Estimates, from a fitted model

For each compound: ML-estimated highest phonon frequency [cm⁻¹]; ML-estimated rigidity modulus [GPa]; ML-estimated heat of formation [eV/at.]
La₀.₉₅B₀.₀₅AuO₃ (Pbcm, #57) is 753, 47.0, -2.1
Ca₂CuNiO₃Se is 600, 41.9, -2.0
Au₄C₃ is 1150, 27.3, 0.63
Ba₆Cl₄O₂ is 243, 16.9, -2.5
K₂TeH₆ is 1974, 6.7, -0.28
NaBiCl₄ is 265, 8.0, -1.4
Cu3Te4 (Fd-3m) is 195, 17.6, -0.12
Cs₆Zn₃PtC₆N₉F₇ is 1746, 10.7, -1.2
AgSN₄ is 1651, 9.3, 0.51
LuSbO₄ (I4₁/amd, #141) is 813, 65, -2.6
SrAlGeF is 368, 34.0, -1.8
BaLaAgS₃ is 269, 26.9, -1.9
CsSnF₅ is 629, 12.8, -2.9
Zr₀.₇₅Hf₀.₂₅SO is 595, 53, -2.8
NdAl₃(GaO₃)₄ is 831, 89, -2.9
Na3AsSe4 is 288, 7.6, -0.8
InHO is 2261, 14.9, -1.0
In₃AsP₂ is 320, 32.5, -0.35
LaGa₃(YO₃)₄ is 724, 63, -3.3
Tb₂Y₂TiNiO₉ is 736, 78, -3.4
Hf0.3Zr0.7SiO4 is 1023, 105, -3.5
PrSi₇O₁₂ is 1121, 42.5, -3.0
KNiV₃O₉ is 979, 26.5, -2.2
EuAgB₂ (P4₂/mmc, #131) is 791, 49.7, -0.25
Mn₃Co₂Ge₃ is 309, 67, -0.22
TeCl2O7 is 1088, 9.8, -0.30
Yb₀.₂Ge₀.₈Se (Fm3̄m, #225) is 192, 24.7, -0.62
CsAlSe2 (P4/mmm) is 411, 7.5, -1.4
CuY₂HgO₅ is 699, 48.2, -2.5
CdAg₂SnTe₄ is 184, 13.5, -0.23
DyFeO₄ is 730, 71, -2.4
La₂MnZn₀.₁Ni₀.₉O₆Pb₀.₁ is 658, 67, -2.8